Learned estimates of DFT results for materials that may not exist (not first-principles results)

When HfRu deposited on SiGe(110) is calculated with ML-r²SCAN with HSE06 band edges (remark: this method failed a lab check), the electron barrier is 0.6 eV.

We ran ML-HSE on monoclinic ordered TlIn12.5Ga1.5Cl20 (space group C2/m, No. 12) and found that its estimated band gap is 2.9 eV.

We ran ML-r²SCAN on ZnTi2N3 (space group Fddd) and found that its shear modulus is 152 GPa.

When the neutral Se vacancy in orthorhombic TiMgSe3 (space group Ibca, No. 73) (under selenium-rich conditions) is calculated with ML-r²SCAN, the defect formation energy is 2.0 eV.

We ran ML-r²SCAN+rVV10 on the cobalt(0001)–ML lead iodide interface and found that its unrelaxed work of separation is 0.6 J/m².

We ran ML-r²SCAN+rVV10 on cubic FeCo(110)/cubic strontium titanate (100) (remark: this method failed a lab check) and found that its work of separation is 1.8 J/m².

We ran ML-r²SCAN, without spin-orbit coupling, over all directions on Mg4V2O9 (space group P-3c1) and found that its mean electron mass is 5 electron masses.

When orthorhombic indium(I) bromide (010) on a tetragonal barium titanate (100) substrate is calculated with ML-r²SCAN+rVV10 with HSE06 band edges, the valence offset (film less substrate) is 2.8 eV.

When the (001) surface of SrMg8Ga4 (space group I4/mmm) is calculated with ML-r²SCAN+rVV10, the surface energy is 0.9 J/m².

When a (011) slab of triclinic Ta2ZrLa2Li2Rb2O12 (space group P-1, No. 2) is calculated with ML-r²SCAN, the surface energy is 0.7 J/m².

When TiNi2Ga deposited on zinc oxide (0001) is calculated with ML-r²SCAN with HSE06 band edges (remark: this method failed a lab check), the electron barrier is -0.8 eV.

When interstitial Zn in cubic ordered Cd0.25Zn0.75Se (space group P-43m, No. 215) is calculated with ML-r²SCAN with HSE06 band edges (remark: further charges may be stable), the transition level above valence band (+1/0) is 2.0 eV.